ML-r²SCAN gives the Pr-Zn-Al compound PrZn2Al2 [I4/mmm] an unscreened plasma frequency of 4.92 eV.

ML-r²SCAN gives the Ca-Rh-Pd compound CaRhPd [Imma] an unscreened plasma frequency of 4.29 eV.

ML-r²SCAN predicts that MnPd3Sn [C2/c] has an unscreened plasma frequency of 4.60 eV.

ML-r²SCAN predicts that La3Zn2In4 [C2/m] has an unscreened plasma frequency of 2.73 eV.